Task: estimate the ML-DFT (r2SCAN) result for tetragonal Mg6Mn2Nb5P4N14 (P4mm, #99).
Answer: V/N 11.5 Å^3/atom

Task: estimate the ML-r2SCAN+rVV10 with HSE06 band edges result for F on the Se site (F_Se) in cubic barium monoselenide (BaSe) (Fm-3m, #225) (remark: further charges may be stable).
Answer: (0/-) thermodynamic transition level below the conduction band edge 0.01 eV

Task: estimate the ML-r2SCAN+rVV10 result for orthorhombic GdBiS2I2 (Pmm2, #25).
Answer: valence-band density-of-states effective mass 1.57 m_0

Task: estimate the ML-r2SCAN+U result for the (11-1) surface plane of monoclinic lanthanum orthoniobate (LaNbO4) (C2/c, #15).
Answer: filled surface-state level above E_v 0.149 eV

Q: What does ML-DFT (r2SCAN) give for cubic RhIrSb (F-43m, #216)?
A: The CIELAB lightness L* is 77.3.

Task: estimate the ML-r2SCAN+rVV10 result for trigonal InGaPuSe (P-3m1, #164).
Answer: theoretical density 8.16 g/cm^3

Q: What does ML-DFT (r2SCAN) give for Ti2RuPd6 (C2/m)?
A: The imaginary part of the dielectric constant due to interband transitions at 5 eV is 6.62.

Task: estimate the ML-hybrid DFT (HSE06) result for monoclinic Rb4UO5 (Cm, #8).
Answer: real part of the refractive index 1.71

Task: estimate the ML-DFT (r2SCAN) result for tetragonal ordered BaCu2In1.5Ga0.5 (P-4m2, #115).
Answer: resistivity × MFP along the best axis 12.4 ×10⁻¹⁶ Ω m²

Q: What does ML-DFT (r2SCAN) give for orthorhombic ScAu (Cmcm, #63)?
A: The imaginary part of the dielectric constant due to interband transitions at 1 eV is 40.4.

Task: estimate the ML-r2SCAN+rVV10 result for orthorhombic rhodium diantimonide (RhSb2) (Immm, #71).
Answer: hydrostatic bulk modulus 114 GPa

Q: What does ML-DFT (r2SCAN) give for a neutral B vacancy in CaRu4B4 (P42/n) (B-rich)?
A: The formation energy of the unrelaxed defect is 2.72 eV.

Q: What does ML-hybrid DFT (HSE06) give for orthorhombic Rb2KCoF6 (Immm, #71)?
A: The real part of the refractive index is 1.459.

Q: What does ML-DFT (r2SCAN) give for orthorhombic TlPbF5 (Imma, #74)?
A: The energy of cohesion is 3.47 eV atom⁻¹.

Task: estimate the ML-HSE06+SOC result for the AlAsP (25% P)/Hg0.5Zn0.5S0.9375Se0.0625 interface on a (001) AlAs substrate.
Answer: estimated band gap of the first layer 1.96 eV

Task: estimate the ML-r2SCAN shifted to the HSE06 gap result for triclinic Tl12Sb9Se10S20 (P-1, #2).
Answer: refractive index extrapolated to infinite wavelength 3.13